hexagonal Ru(10-10) on top of wolframite InNbO4(010) / ML-r²SCAN+rVV10 with HSE06 band edges (remark: this method failed a lab check) / Schottky barrier height for electrons: 1.19 eV
amorphous Ge23In24Se19Te34 / ML-r²SCAN with HSE06's shift (remark: a learned potential made the glass; this method failed a lab check) / estimated Tauc band gap: 0.63 eV
Sr4PtTi2O10 (Cmce), Pt vacancy, in the growth that favours it most / ML-r²SCAN with HSE06 band edges (remark: further charges may be stable) / formation energy with the Fermi level at midgap: 1.91 eV
RuTi2Zn (P4/mmm) / ML-DFT (r2SCAN) / unscreened plasma frequency: 2.83 eV
Cr4Si9Th2Y2 (P42/m) / ML-DFT (r2SCAN) / formation energy from the elements: -0.53 eV per atom
junction between SrSnO3 and AgTaO3 (substrate: BiAl0.75Sc0.25O3(001)) / an ML model of a dielectric-dependent hybrid with spin–orbit coupling (remark: this method failed a lab check) / conduction-band edge of the second layer above that of the first layer: -0.33 eV
CsPbYCl6 (P312) / ML-r²SCAN+rVV10 / estimated E_g: 4.80 eV
NSbTiV (Cm) / ML-DFT (r2SCAN) / formation energy from the elements: -0.94 eV per atom
Ti2PSe (R3m) / ML-r²SCAN+rVV10 / formation energy from the elements: -1.32 eV per atom
amorphous B0.8Hf0.2O1.6 / ML-DFT (r2SCAN) (remark: a learned potential made the glass) / zero-frequency dielectric constant: 5.88
(010) Cd2IPd surface (Cmcm) / ML-DFT (r2SCAN) / E_vac − E_F: 4.43 eV
a-HfO2/crystalline BaAuN2 interface / ML-DFT (r2SCAN) (remark: a learned potential made the glass; this method failed a lab check) / effective gate work function φ_m,eff: 3.78 eV